Estimates, from a fitted model

# ML-estimated highest phonon frequency [cm-1]; ML-estimated Debye temperature [K]; ML-estimated formation enthalpy [eV/atom]
K₁₁Tl₃IrF₂₄ 505, 231, -2.52
Sr₄NbGaO₈ 747, 432, -3.07
BaNi₂Sb₂ 206, 207, -0.61
B₆Rh 1058, 804, -0.15
CuLi(SO₄)₂ 1308, 401, -1.56
SrC₁.₉₈Si₀.₀₂ [I4/mmm, tetragonal] 1951, 263, -0.14
Tl₄V₃Bi₃O₁₄ 874, 203, -1.70
Nd₂FeMoO₆ 681, 407, -2.81
Ba₃CaGeCl₄ 231, 217, -2.17
Cs₂SeI₆ 188, 103, -0.77
SbSe 199, 191, -0.23
O14Pr3Ta3Zn2 [R-3m] 840, 387, -3.17
EuVS₃ 374, 304, -1.63
P₂S 560, 237, -0.21
Sn3S2F20 890, 187, -2.19
GaVO₄ [Cmcm, orthorhombic] 987, 533, -2.29
CdAsS₃ 406, 219, -0.37
SiH₄ 2453, 221, 0.03
MgCl1.25Br0.75 351, 241, -2.08
Ba₀.₆₃Ca₀.₃₇ZrO₃ 771, 537, -3.68
CoSi3O8 1166, 501, -2.63
CuNaS5 494, 242, -0.37
ordered Rb₁.₅Na₀.₅CrO₄ 943, 271, -2.07
GeHClO 2127, 209, -1.03
Na₂O₅ [Pnma, orthorhombic] 1166, 329, -0.77
LuGeCu₄ 262, 304, -0.34
YCo2BiO6 666, 402, -1.95
RbHf₆AlH₈N₁₂ 2534, 378, -1.06
Cl₃NaCd [Pnma, orthorhombic] 260, 211, -1.65
Ca2CrMgS6 433, 350, -1.48
Ba₂Fe₀.₂₄Co₀.₇₆MoO₆ 788, 381, -2.54
K₂LiSc₀.₉₈Cr₀.₀₂F₆ 530, 431, -3.62